Machine-learning estimates, not calculations

According to ML-predicted r²SCAN+rVV10, hafnium disulfide (0001) covered by MgAu (111) (remark: this method failed a lab check: work of separation) has an interfacial work of separation of 0.86 J/m^2.